Estimated by a model fitted to DFT

Pnnm Zr2Se(110) on P4/mcc NbTe4(100) by ML-predicted r²SCAN+rVV10 -> work of separation 2.3 J/m²
cubic BaMoO₃(110) grown on orthorhombic LaLuO₃(100) by ML-predicted r²SCAN+rVV10 (remark: this method failed a lab check: work of separation) -> work of separation 2.7 J/m²
β-Co(100) grown on rhombohedral SnSb₂Te₄(0001) by ML-predicted r²SCAN+rVV10 (remark: this method failed a lab check: work of separation) -> work of separation 1.9 J/m²
post-perovskite CaPtO₃(110) grown on t-ZrO₂(001) by ML-predicted r²SCAN+rVV10 -> work of separation 1.9 J/m²
P63/mmc Ru(10-10) on P42/mbc SeO2(100) by ML-predicted r²SCAN+rVV10 (remark: this method failed a lab check: work of separation) -> work of separation 1.5 J/m²
body-centered cubic Mo(110) grown on β-Ta₂N(101̄0) by ML-predicted r²SCAN+rVV10 -> work of separation 4.4 J/m²
cubic NdB₆(111) grown on face-centered cubic Pb(110) by ML-predicted r²SCAN+rVV10 -> work of separation 0.8 J/m²
Amm2 BaTiO3(010) on P31c Si3N4(10-10) by ML-predicted r²SCAN+rVV10 -> work of separation 2.5 J/m²
hexagonal Ru(101̄1) grown on hexagonal PtSb(101̄0) by ML-predicted r²SCAN+rVV10 -> work of separation 2.7 J/m²
tetragonal LaCuOS(001) grown on cubic SrN₂O₆(100) by ML-predicted r²SCAN+rVV10 -> work of separation 0.5 J/m²
film of Ga(010) on B-type pentoxide-structured Nb₂O₅(110) by ML-predicted r²SCAN+rVV10 (remark: this method failed a lab check: a work of adhesion's change between two substrates) -> work of separation 0.9 J/m²
Pnma SrRuO3(100) on Fm-3m InTe(111) by ML-predicted r²SCAN+rVV10 -> work of separation 1.5 J/m²
Pm-3m ZrRh3(100) on P-3m1 MgBr2(0001) by ML-predicted r²SCAN+rVV10 (remark: this method failed a lab check: work of separation) -> work of separation 0.5 J/m²
hexagonal ScB₂(112̄0) grown on B2 HoHg(110) by ML-predicted r²SCAN+rVV10 -> work of separation 3.2 J/m²
Fm-3m Co2FeAl(110) on Pm-3m HfRu(110) by ML-predicted r²SCAN+rVV10 -> work of separation 4.5 J/m²
hexagonal HfB₂(0001) grown on body-centered cubic Ta(111) by ML-predicted r²SCAN+rVV10 -> work of separation 5.5 J/m²